Neural-network predictions for known or invented materials (not simulated directly):

K4OCl2 (space group Pbam) by ML-r2SCAN shifted to the HSE06 gap -> predicted onset above band gap 0.229 eV
Ba5Ge2O9 (space group P321) by ML-r2SCAN shifted to the HSE06 gap -> predicted onset above band gap 0.270 eV
indium bismuth sulfide InBiS₃ (space group P2₁/m) by ML-r2SCAN+rVV10 shifted to the HSE06 gap -> predicted onset above band gap 0.377 eV
calcium ruthenium chloride CaRuCl₆ (space group C2/m) by ML-r2SCAN+rVV10 shifted to the HSE06 gap -> predicted onset above band gap 0.098 eV
sodium lithium tantalum telluride NaLiTa₂Te₄ (space group P3̄m1) by ML-r2SCAN shifted to the HSE06 gap -> predicted onset above band gap 0.565 eV
tin aluminum niobium oxide SnAlNbO₆ (space group P3̄1c) by ML-r2SCAN shifted to the HSE06 gap -> predicted onset above band gap 0.355 eV
Sr₆Co(CN₂)₂N₃ (space group P2₁2₁2) by ML-r2SCAN shifted to the HSE06 gap -> predicted onset above band gap 0.139 eV
tantalum vanadium oxide TaV₂O₆ (space group P1) by ML-r2SCAN+U shifted to the HSE06 gap -> predicted onset above band gap 0.089 eV
Be₂(GaO₃)Cl (space group R3̄c) by ML-r2SCAN shifted to the HSE06 gap -> predicted onset above band gap 0.110 eV
Rb₂NaVHF₅ (space group I4mm) by ML-r2SCAN+U shifted to the HSE06 gap -> predicted onset above band gap 2.441 eV
Mg₃Mn₂NiGe₂O₁₂ (space group P1) by ML-r2SCAN+U shifted to the HSE06 gap -> predicted onset above band gap 0.182 eV
magnesium calcium sulfide MgCa₅S₆ (space group C2/m) by ML-r2SCAN shifted to the HSE06 gap -> predicted onset above band gap 0.839 eV
lithium magnesium phosphide Li₄MgP₂ (space group R3̄m) by ML-r2SCAN shifted to the HSE06 gap -> predicted onset above band gap 1.210 eV
cesium radium iodide Cs₆RaI₈ (space group Fm3̄m) by ML-r2SCAN+rVV10 shifted to the HSE06 gap -> predicted onset above band gap 0.047 eV
potassium sodium lead fluoride KNaPbF₆ (space group P312) by ML-r2SCAN shifted to the HSE06 gap -> predicted onset above band gap 0.160 eV
barium holmium sulfide BaHo₂S₄ (space group P1) by ML-r2SCAN shifted to the HSE06 gap (remark: 4f levels left out) -> predicted onset above band gap 0.636 eV
C10Sr8MnN6O4S2 (space group P-1) by ML-r2SCAN+rVV10 shifted to the HSE06 gap -> predicted onset above band gap 0.290 eV
CaScGaSnN₄ (space group Imm2) by ML-r2SCAN shifted to the HSE06 gap -> predicted onset above band gap 0.143 eV
MgGa₃OS₄Cl (space group P3̄m1) by ML-r2SCAN+rVV10 shifted to the HSE06 gap -> predicted onset above band gap 0.413 eV
Fr₂SbCl₅ (space group I4mm) by ML-r2SCAN+rVV10 shifted to the HSE06 gap -> predicted onset above band gap 0.193 eV
BeGa2GeN4 (space group P-42m) by ML-r2SCAN shifted to the HSE06 gap -> predicted onset above band gap 0.020 eV
ScZnAsSe (space group R-3m) by ML-r2SCAN+rVV10 shifted to the HSE06 gap -> predicted onset above band gap 1.015 eV
BaFe₂(P₂O₇)H₂ (space group Pmmn) by ML-r2SCAN+U shifted to the HSE06 gap -> predicted onset above band gap 0.284 eV
gadolinium magnesium palladium oxide Gd₂MgPdO₆ (space group P2₁/c) by ML-r2SCAN shifted to the HSE06 gap -> predicted onset above band gap 0.132 eV
Cs₂MoWSCl₈ (space group P6̄m2) by ML-r2SCAN+U shifted to the HSE06 gap -> predicted onset above band gap 0.125 eV
K2RbAsIrBrO5 (space group C2/m) by ML-r2SCAN+rVV10 shifted to the HSE06 gap -> predicted onset above band gap 0.229 eV
Ba₃MgSb₂O₉ (space group P3̄m1) by ML-r2SCAN shifted to the HSE06 gap -> predicted onset above band gap 0.358 eV
rubidium lanthanum rhodium sulfide Rb₄LaRh₃S₈ (space group P2/c) by ML-r2SCAN+rVV10 shifted to the HSE06 gap -> predicted onset above band gap 0.182 eV
Ra2ZnBN3 (space group P63/mmc) by ML-r2SCAN shifted to the HSE06 gap -> predicted onset above band gap 0.575 eV
Ba₂SrZn₃As₆O₁₅ (space group R3̄m) by ML-r2SCAN shifted to the HSE06 gap -> predicted onset above band gap 0.104 eV
Rb2SnGaF6 (space group R-3m) by ML-r2SCAN shifted to the HSE06 gap -> predicted onset above band gap 0.196 eV
Ag₂CaP₄O₁₂ (space group Pnma) by ML-r2SCAN shifted to the HSE06 gap -> predicted onset above band gap 1.022 eV